Estimates from a network trained on simulations for known or invented materials:

- BeCdGa2AlAs3S2 (R3m), (11-20) surface: ML-DFT (r2SCAN) E<sub>vac</sub> − E<sub>VBM</sub> 5.5 eV
- largely disordered HfPt/a-Al<sub>2</sub>O<sub>3</sub> interface: ML-DFT (r2SCAN) (remark: a learned potential made the glass) unrelaxed W<sub>sep</sub> 3.8 J/m^2
- ZnCr<sub>2</sub>O<sub>5</sub> (R-3m, No. 166): ML-r2SCAN+U (remark: without LO-TO splitting) highest Γ-point phonon frequency 730 1/cm
- ScSiTe<sub>3</sub> (P-31m, No. 162), vacant Sc site: ML-hybrid DFT (HSE06) (remark: further charges may be stable) (0/-1) level relative to the valence band maximum 0.6 eV
- TaPt/a-Al<sub>2</sub>O<sub>3</sub> interface: ML-DFT (r2SCAN) (remark: a learned potential made the glass) unrelaxed W<sub>sep</sub> 2.4 J/m^2
- Ca<sub>6</sub>MgB<sub>5</sub>SeN<sub>9</sub> (P-1, No. 2): ML-DFT (r2SCAN) mean κ<sub>lat</sub> at 300 K with no phonon–isotope scattering (r2SCAN phonon BTE) 2.3 W/m-K
- InAl<sub>3</sub>O<sub>6</sub> (P-1, No. 2), Sn substituting for In: ML-r2SCAN with HSE06 band edges (remark: further charges may be stable) (0/-1) level relative to the valence band maximum 4.6 eV
- Li2BiInS4 (P2/c): ML-DFT (r2SCAN) high-frequency relative permittivity 8
- KCl<sub>2</sub>F<sub>8</sub> (I422, No. 97): ML-DFT (r2SCAN) (remark: without LO-TO splitting) highest Γ-point phonon frequency 634 1/cm
- InGaAs (62.5% In)–In<sub>0.125</sub>Al<sub>0.1875</sub>Ga<sub>0.6875</sub>As heterointerface, (001) orientation, at the in-plane lattice constant of InP: ML-HSE06 + SOC (remark: this method failed a lab check) conduction band discontinuity ΔE<sub>c</sub> (positive if higher in In<sub>0.125</sub>Al<sub>0.1875</sub>Ga<sub>0.6875</sub>As) 0.4 eV
- NaBS2 (R-3m), (10-14) surface: ML-r2SCAN+rVV10 E<sub>vac</sub> − E<sub>VBM</sub> 5.6 eV
- film of Ti(10-10) (P6<sub>3</sub>/mmc) on Nb<sub>5</sub>Se<sub>4</sub>(110) (I4/m): ML-r2SCAN+rVV10 (remark: this method failed a lab check) work of interfacial separation 2.7 J/m^2